FeSi-type RhSi (001)–Ru (0001) interface
functional: ML-r2SCAN+rVV10
remark: this method failed a lab check
work of separation: 4.15 J/m²

rutile-type OsO2 (110)–Rh (111) interface
functional: ML-r2SCAN+rVV10
remark: this method failed a lab check
work of separation: 2.38 J/m²

La(111) on CeO2(111) (fluorite structure)
functional: ML-r2SCAN+rVV10
remark: this method failed a lab check
work of separation: 2.37 J/m²

scheelite-type CaWO4 (112)–W (110) interface
functional: ML-r2SCAN+rVV10
remark: this method failed a lab check
work of separation: 1.21 J/m²

rock salt-type TaC (001)–Al (111) interface
functional: ML-r2SCAN+rVV10
remark: this method failed a lab check
work of separation: 1.77 J/m²

zircon-type ScPO4 (100)–Cu (001) interface
functional: ML-r2SCAN+rVV10
remark: this method failed a lab check
work of separation: 0.70 J/m²

Nb(110) on LaGaO3(120) (orthorhombic perovskite structure)
functional: ML-r2SCAN+rVV10
remark: this method failed a lab check
work of separation: 2.36 J/m²

andalusite-type Al2SiO5 (001)–Pd (111) interface
functional: ML-r2SCAN+rVV10
remark: this method failed a lab check
work of separation: 0.99 J/m²

Pt(111) on SiO2(111) (α-cristobalite structure)
functional: ML-r2SCAN+rVV10
remark: this method failed a lab check
work of separation: 0.68 J/m²

Ta(110) on Ga2O3(100) (β-gallia structure)
functional: ML-r2SCAN+rVV10
remark: this method failed a lab check
work of separation: 2.00 J/m²

fluorite-type NiSi2 (110)–Mo (110) interface
functional: ML-r2SCAN+rVV10
remark: this method failed a lab check
work of separation: 4.24 J/m²

Si3N4 (10−10) (α-silicon nitride type)–La (001) interface
functional: ML-r2SCAN+rVV10
remark: this method failed a lab check
work of separation: 3.14 J/m²